Crystal; Space group; Case; Functional; Remark; Result
Fm-3m Th(100)/P63/mmc LiO(10-10) Schottky contact, fit 2; -; -; ML-r²SCAN+rVV10 with HSE06 band edges; this method failed a lab check; Schottky barrier to the conduction band 1.62 eV
Re(0001)/La-terminated La2SiO5(010); -; -; ML-r²SCAN+rVV10 with HSE06 band edges; -; Schottky barrier to the conduction band 2.30 eV
triclinic K2ZnSb(SH)S3 (1-22) surface; P-1; -; ML-DFT-r2SCAN; -; ionization potential (IP) 5.01 eV
hexagonal Hf; P6/mmm; dilute Al solute; ML-DFT-r2SCAN; -; solution energy relative to the elemental solute -0.53 eV
triclinic La-In compound La13In2; P-1; -; ML-DFT-r2SCAN; -; ωp 1.76 eV
Ni4Be2Cr; I4mm; -; ML-DFT-PBEsol; -; ΔEf -0.22 eV/atom
amorphous Ge11Sb4As79Te6; -; -; an ML model of a learned potential; -; ρ 4.82 g/cm3
ScNi2 on top of InAlP2(001); -; -; ML-DFT-r2SCAN; -; interface energy E_int -0.26 J/m2
amorphous B53Al20Zn18Ca9 oxide; -; -; ML-r²SCAN with HSE06's shift; "a learned potential made the glass; this method failed a lab check"; estimated optical band gap (Tauc) 5.52 eV
orthorhombic barium yttrium oxide BaY2O4; Pnma; Ba and Y on each other's sites, charge: 0; ML-DFT-r2SCAN; -; total energy change on exchanging the positions of two nearby atoms 2.18 eV
YGa on top of CdS(000-1); -; -; ML-r²SCAN with HSE06 band edges; this method failed a lab check; Schottky barrier to the conduction band 0.03 eV
rhombohedral aluminum oxide Al2O3 (01-12) surface; R-3c; -; an ML model of the study of adsorption in HSE06 (starting from r²SCAN's structures); -; CO adsorption energy (HSE06) -0.41 eV
tetragonal niobium nitride NbN; I41md; temperature: 300; ML-DFT-r2SCAN; -; directionally averaged lattice thermal conductivity κl at 300 K for a monoisotopic composition (Peierls–Boltzmann equation, r2SCAN) 163 W m-1 K-1
ZnTe/In0.75Al0.0625Ga0.1875As, (110) orientation, at the in-plane lattice constant of GaSb; -; -; ML-HSE06 with spin–orbit coupling; this method failed a lab check; CBO (In0.75Al0.0625Ga0.1875As − ZnTe) -1.57 eV
AsSeS glass (atomic ratio As:Se:S = 30:24:46); -; -; ML-DFT-r2SCAN; a learned potential made the glass; static relative permittivity 8.5
rhombohedral CuGePS; R3m; Mg on the Cu site (Mg_Cu); ML-DFT-HSE06; further charges may be stable; (1+/0) thermodynamic transition level above the valence band edge 0.57 eV
Pna21 ZnSiN2(010) on R-3m Bi2Te2Se(0001); -; -; ML-r²SCAN+rVV10 with HSE06 band edges; -; VBO (ZnSiN2 − Bi2Te2Se) -1.28 eV
triclinic C32H26N2; P-1; native N interstitial (N_i), optimal growth conditions for forming the defect; ML-r²SCAN with HSE06 band edges; further charges may be stable; formation energy ΔEf with the Fermi level at the center of the bandgap 2.84 eV
tetragonal Er-Re-Ag compound Er7Re4Ag3; P4/mmm; neutral Re-site vacancy (V_Re), Re-rich; ML-DFT-r2SCAN; -; energy of formation 1.25 eV
I-42d AgInSe2(101) deposited on C2/c BiVO4(010); -; -; ML-r²SCAN+rVV10; this method failed a lab check; W_sep 0.50 J/m2
AlSi3 on amorphous HfO2 with 2 O/nm² between them; -; -; ML-DFT-r2SCAN; "a learned potential made the glass; this method failed a lab check"; effective gate work function φm,eff 3.58 eV
Al35.2Y4.8O60 glass; -; -; an ML model of a learned potential; -; ρ 3.27 g/cm3
Ru4SeS7; R3; -; ML-DFT-r2SCAN; -; αV/3 at 300 K 6.9 10⁻⁶/K
hexagonal Sr2(NO3)(OH)3; P-62m; F on the O site (F_O); ML-DD-RSH-CAM; further charges may be stable; (0/1−) thermodynamic transition level above the valence band edge 3.79 eV